ML estimates (not first-principles results).

| compound | space group | functional | result |
|---|---|---|---|
| BaCa₂PN | P4/mmm | ML-HSE | electronic permittivity 7.42 |
| Zn₂CdSe₂S | Cmc2₁ | ML-r²SCAN | electronic permittivity by r2SCAN 6.02 |